{"compound": "Hf4TaSi4", "space_group": "Pnma", "system": "(011) surface", "method": "ML-r2SCAN meta-GGA", "work function [eV]": 4.03}
{"compound": "Sn3Ga/a-Al2O3", "method": "ML-r2SCAN meta-GGA", "remark": "a learned potential made the glass", "unrelaxed work of separation [J/m²]": 0.48}
{"compound": "Ti6ZnGa", "space_group": "P-6m2", "system": "(0001) surface", "method": "ML-r2SCAN meta-GGA", "work function [eV]": 4.27}
{"compound": "Sr4SbPO", "space_group": "I4mm", "method": "ML-r2SCAN meta-GGA", "shear modulus [GPa]": 30.5}
{"compound": "InTaO4(010) (wolframite structure) with a Ga(010) overlayer", "method": "ML-r2SCAN+rVV10 with HSE06 band edges", "electron barrier [eV]": 1.50}
{"compound": "monoclinic C9H8FCoN3O3", "space_group": "Cc", "method": "ML-HSE06 hybrid DFT", "predicted band gap [eV]": 3.71}
{"compound": "tetragonal GdHf2AlSi3Au6", "space_group": "P-42m", "method": "ML-DFT (PBEsol)", "phonon-limited resistivity at 300 K [μΩ cm]": 42.1}
{"compound": "cubic Mn4P6N12S", "space_group": "I-43m", "system": "V_N× center, under nitrogen-rich conditions", "method": "ML-r2SCAN meta-GGA", "formation energy [eV]": 3.40}
{"compound": "monoclinic Pb4Ho3ScO14 (lead holmium scandium oxide)", "space_group": "C2/c", "method": "ML-HSE06 hybrid DFT", "electronic permittivity": 4.80}
{"compound": "MgTi2O5", "space_group": "Cmcm", "system": "V on Ti's site", "method": "ML-r2SCAN with HSE06 band edges", "remark": "further charges may be stable", "transition level above valence band (+1/0) [eV]": 2.68}
{"compound": "Ge–Si–Se–S glass (31 at.% Ge, 15 at.% Si, 43 at.% Se and 11 at.% S)", "method": "ML-r2SCAN+D3", "remark": "a learned potential made the glass", "formation energy [eV/atom]": -0.23}
{"compound": "tetragonal PbMgCdO4 (lead magnesium cadmium oxide)", "space_group": "P4_122", "system": "(211)-oriented surface", "method": "ML-r2SCAN+rVV10", "ionization energy [eV]": 6.06}